compound, symmetry, theory, remark, result
a-Si₁₉.₆Ti₁₁.₃Y₆.₈O₄₃N₁₉.₃, -, ML-r2SCAN, a learned potential made the glass, formation energy per atom -2.50 eV/atom
Ag₂HgSiTe₄(120) surface, I-4, ML-r2SCAN+rVV10, -, E_surf 0.39 J/m²
Ba₁₄ScAl₇Sb₇Se₃₇, P1, ML-r2SCAN, -, optical dielectric constant calculated with r2SCAN 6.56
Zn₃₁In₂Ag₂PbS₃₆, P-1, ML-r2SCAN, without LO-TO splitting, highest optical phonon frequency at Γ 362 1/cm